Estimates, from a fitted model

# ML-estimated bulk modulus [GPa]; ML-estimated indentation hardness [GPa]; ML-estimated volume per atom [Å³]; ML-estimated thermal conductivity [W m⁻¹ K⁻¹]
AgNiMn (P6₃/mmc) is 105 2.2 14.41 28.6
TaCrS4 is 47.6 3.8 18.54 5.4
Nb2.76Fe0.24Sn0.9 is 171 6.9 18.20 7.1
YbAgRh4 is 175 3.4 16.35 19.4
In₅FeCe is 74 2.1 23.0 18.8
CdCuIr2S5 is 113 4.3 17.97 3.52
Bi₃Fe₂Y₃Ca₂O₁₃ is 98 5.6 13.79 1.52
SrCdHgS3 is 48.0 1.5 24.7 0.71
CeYO3 is 141 8 15.00 3.21
NaPO₂ (Imm2) is 34.6 2.6 13.90 2.98
Ti₁.₈Mn₀.₂O₃ is 188 11 10.56 3.95
In₀.₄₈₅₁Al₀.₀₅₃₉Nb₃Te₄ is 73 3.3 24.9 1.47
Te₀.₉Y₀.₁O₁.₉₇₁ is 46.7 3.9 14.99 1.57
Mo₂O is 271 10 12.32 17.6
Sr₃K₂Sb₅Cl₃O₁₂ is 42.8 3.0 18.28 1.35
CaSO3 is 57 3.2 13.44 2.52
ScSmGe (P4/nmm) is 70 4.0 23.7 4.74
BaVO4 is 52 2.9 15.95 2.48
Ga₅I₇ is 13.8 0.54 37.3 1.07
TiZr₂S is 125 6.0 18.58 12.0
CaLi₂C₂O₆ is 60 2.9 10.54 2.38
Ti3CoN5 is 216 13 10.13 9.0
Ta2S3 is 119 7.2 17.50 4.79
Hf4Ni7As6 (Im-3m) is 161 6.2 14.56 3.37